Output of a DFT surrogate for possibly hypothetical materials:

(100) Fr₂KMoCl₆ surface (No. 225); ML-r2SCAN+U; ionization potential (IP) 5.35 eV
(011) Gd₂ZrInPO₉ surface (No. 13); ML-DFT-r2SCAN; ionization potential (IP) 6.37 eV
(101) K₃ScCr₂S₆ surface (No. 12); ML-r2SCAN+rVV10; ionization potential (IP) 4.18 eV
(001) MgSc₂F₈ surface (No. 12); ML-r2SCAN+rVV10; ionization potential (IP) 9.82 eV
(101̄2) K₂CsI₃ surface (No. 164); ML-DFT-r2SCAN; ionization potential (IP) 5.76 eV
InGaW2Se6 (P4mm), (110) surface; ML-r2SCAN+rVV10; ionization potential (IP) 4.96 eV
GeS2 (P21/c), (001) surface; ML-r2SCAN+D4; ionization potential (IP) 6.73 eV
(102) Sr₈Ca₇HgO₁₆ surface (No. 69); ML-DFT-r2SCAN; ionization potential (IP) 3.70 eV
(21̄1̄1) InGeO₃ surface (No. 162); ML-r2SCAN+rVV10; ionization potential (IP) 6.46 eV
Cs2Rb2Sr3PbO6 (R-3m), (10-10) surface; ML-DFT-r2SCAN; ionization potential (IP) 2.27 eV
(011̄8) CdCN₂ surface (No. 166); ML-DFT-r2SCAN; ionization potential (IP) 5.10 eV
(001) Pb₃TeO₄I₂ surface (No. 38); ML-DFT-r2SCAN; ionization potential (IP) 6.40 eV